Rough figures, taken from calculations and perturbed at random.

The approximate HSE result for the migration barrier height along [1 0 0] of In migration by the interstitial mechanism in HfZrO4 (Pc, ordered ferroelectric, charge +1) is 0.8 eV.
For Si migration by the vacancy mechanism in InP (F-43m, zinc-blende, on In's site, paired with a vacancy of In, charge -2), approximate HSE gives the highest TS energy among impurity hops as 3.42 eV.
Q: What is the approximate HSE metastable acceptor level (0/-) below E<sub>c</sub> for P at the Si position (P<sub>Si</sub>) in sinoite (Si<sub>2</sub>N<sub>2</sub>O)? A: 3.28 eV.
For In at the Hf position complexed with Al at the Hf position (In<sub>Hf</sub>–Al<sub>Hf</sub>) in m-HfO<sub>2</sub>, the approximate r²SCAN binding energy (isolated defects minus complex) for (Al<sub>Hf</sub>–In<sub>Hf</sub>)′′ formed from Al<sub>Hf</sub>′ + In<sub>Hf</sub>′ is about -0.31 eV.
We consider diffusion of interstitial Sn in orthorhombic YF<sub>3</sub> (neutral charge state), for which the approximate r²SCAN migration barrier height along [0 1 0] is about 1.6 eV.
Method: approximate r2SCAN with HSE06 band edges; property: electron injection barrier; structure: ScCu<sub>2</sub>Ga on top of diamond(001) (remark: this method failed its lab check); value: 4.0 eV.
Approximate HSE migration barrier height along [1 0 0] for diffusion of interstitial Ar in polar orthorhombic HfO<sub>2</sub> (neutral charge state): 1.84 eV.
Property: hole injection barrier; system: Ti3Rh5 on AlN(0001) (remark: this method failed its lab check); approximate r2SCAN with HSE06 band edges value: 3.14 eV.
With the approximate r2SCAN+rVV10 functional, the reversible work per unit area to separate the interface into two free surfaces for Ag(111) bonded to ZrO<sub>2</sub>(100) (polar orthorhombic hafnia structure) (remark: this method failed a lab check: a work of adhesion's change between two substrates) works out to about 0.55 J/m2.
Approximate HSE | Y at the Hf position complexed with La at the Hf position (Y<sub>Hf</sub>–La<sub>Hf</sub>) in ferroelectric orthorhombic HfO<sub>2</sub> | transition level (0/2-) above E<sub>v</sub> | 1.01 eV
We consider the Au impurity in Cu at T = 450 K, for which the approximate r²SCAN free energy of grain boundary segregation is -0.2 eV.
The approximate r²SCAN number for the lowest obtained energy ΔE<sub>min</sub> at 4.98 Å defect spacing and charge +1, measured from the closest-pair configuration of Ga at the In position complexed with F at the O position (Ga<sub>In</sub>–F<sub>O</sub>) in cubic In<sub>2</sub>O<sub>3</sub> is 0.2 eV.
Estimated electron barrier from SrZrO<sub>3</sub> into BaSn<sub>0.75</sub>Ge<sub>0.25</sub>O<sub>3</sub> for the SrZrO<sub>3</sub>/BaSn<sub>0.75</sub>Ge<sub>0.25</sub>O<sub>3</sub> heterojunction on SrZrO<sub>3</sub>(001) (remark: this method failed a lab check: barrier for electrons) (approximate dielectric-dependent hybrid + SOC): about -3.3 eV.
